Neural-network predictions for real and hypothetical materials (not calculations):

* Cu with Sb in solid solution (700 K): ML-r2SCAN meta-GGA ΔG_seg at grain boundaries -0.72 eV
* La in Mo at 650 K: ML-r2SCAN meta-GGA ΔG_seg at grain boundaries -2.15 eV
* Pd with Rh in solid solution (550 K): ML-r2SCAN meta-GGA ΔG_seg at grain boundaries -0.11 eV
* Rh with Mo in solid solution (550 K): ML-r2SCAN meta-GGA ΔG_seg at grain boundaries -0.17 eV
* Re in Al at 450 K: ML-r2SCAN meta-GGA ΔG_seg at grain boundaries -0.30 eV
* Ni with I in solid solution (750 K): ML-r2SCAN meta-GGA ΔG_seg at grain boundaries -1.31 eV
* Sn-doped hcp-Co at 800 K: ML-r2SCAN meta-GGA ΔG_seg at grain boundaries -0.55 eV
* Cu with As in solid solution (850 K): ML-r2SCAN meta-GGA ΔG_seg at grain boundaries -0.58 eV
* Rh with Ca in solid solution (450 K): ML-r2SCAN meta-GGA ΔG_seg at grain boundaries -1.27 eV
* Tc in Au at 650 K: ML-r2SCAN meta-GGA ΔG_seg at grain boundaries -0.10 eV
* Ni with Nb in solid solution (400 K): ML-r2SCAN meta-GGA ΔG_seg at grain boundaries -0.62 eV
* Nb in Al at 850 K: ML-r2SCAN meta-GGA ΔG_seg at grain boundaries -0.36 eV
* N in Ni at 400 K: ML-r2SCAN meta-GGA ΔG_seg at grain boundaries -0.93 eV
* Ru with Fe in solid solution (700 K): ML-r2SCAN meta-GGA ΔG_seg at grain boundaries -0.28 eV
* Au with Ta in solid solution (400 K): ML-r2SCAN meta-GGA ΔG_seg at grain boundaries -0.19 eV
* Al with Pd in solid solution (400 K): ML-r2SCAN meta-GGA ΔG_seg at grain boundaries -0.40 eV
* Ir with Br in solid solution (600 K): ML-r2SCAN meta-GGA ΔG_seg at grain boundaries -1.80 eV
* W with Ge in solid solution (850 K): ML-r2SCAN meta-GGA ΔG_seg at grain boundaries -1.48 eV
* Ru with Zn in solid solution (800 K): ML-r2SCAN meta-GGA ΔG_seg at grain boundaries -0.47 eV
* Ag with Hg in solid solution (400 K): ML-r2SCAN meta-GGA ΔG_seg at grain boundaries -0.15 eV
* Au with In in solid solution (900 K): ML-r2SCAN meta-GGA ΔG_seg at grain boundaries -0.24 eV
* Cu with Ca in solid solution (450 K): ML-r2SCAN meta-GGA ΔG_seg at grain boundaries -1.41 eV
* Al with C in solid solution (650 K): ML-r2SCAN meta-GGA ΔG_seg at grain boundaries -0.47 eV
* Ta with Tl in solid solution (800 K): ML-r2SCAN meta-GGA ΔG_seg at grain boundaries -0.51 eV
* K in Ta at 500 K: ML-r2SCAN meta-GGA ΔG_seg at grain boundaries -1.78 eV
* Cu with In in solid solution (500 K): ML-r2SCAN meta-GGA ΔG_seg at grain boundaries -0.56 eV
* Tc in Pt at 800 K: ML-r2SCAN meta-GGA ΔG_seg at grain boundaries 0.02 eV
* Au with Sn in solid solution (450 K): ML-r2SCAN meta-GGA ΔG_seg at grain boundaries -0.35 eV
* Cu with Ga in solid solution (750 K): ML-r2SCAN meta-GGA ΔG_seg at grain boundaries -0.22 eV
* Ru with Ca in solid solution (700 K): ML-r2SCAN meta-GGA ΔG_seg at grain boundaries -1.14 eV
* Cu with S in solid solution (650 K): ML-r2SCAN meta-GGA ΔG_seg at grain boundaries -0.97 eV
* Ru with P in solid solution (700 K): ML-r2SCAN meta-GGA ΔG_seg at grain boundaries -1.40 eV